Estimates, from a fitted model

For each compound: ML-estimated band gap energy [eV]; ML-estimated highest zone-center phonon frequency [cm⁻¹]
Li2PdH6C4N4O3: 3.49 3100
GaSb0.16As0.84: 1.01 270
Bi0.46Sb1.54Se2.45S0.55: 1.01 260
Ca0.75Ba0.25ScCuS3: 2.10 350
LuP3Se6 (Pnnm): 1.60 430
Nd2Mn2O7: 1.66 680
Al2SiPbSe6: 2.29 540
Fe3Pb4BrS8 (P4mm): 0.85 350
Lu0.38Ho0.62VO4: 3.67 900
BaBr2O5.52Se0.48: 4.27 830
potassium manganese indium sulfide (K3MnIn2S8): 2.23 420
EuHgSbSe4: 1.32 230
potassium arsenide (K2As5): 1.54 320
neodymium pyrogermanate (Nd2Ge2O7) (C2/m): 5.07 870
Sr(LaO3)2: 4.21 800
indium silver selenide (InAg3Se3): 0.97 220
Ga0.31In0.69As0.28Sb0.72: 0.29 230
Sb1.98As0.02O3: 3.37 720
Cs3Zr2As5S18: 2.24 470
CaGeN2: 3.71 810
Sc0.05Gd1.95FeWO6: 0.91 700
KSe2O6: 3.84 920
Ga1.62Fe0.38O3: 2.93 750
CaZrO0.1S2.9: 2.15 420
Na2CuSn: 0.72 250
Gd0.784Y0.196Eu0.01Tb0.01AlO3: 6.89 780
zinc manganese sulfide (Zn0.71Mn0.29S): 3.41 330
Au0.04Ir1.96TeF14: 1.80 760
lithium lanthanum selenide (LiLaSe2): 2.56 260
CsCeP2Te6: 1.19 400
PPbO3: 4.28 1100
EuGa1.92Cr0.08Se4: 2.08 280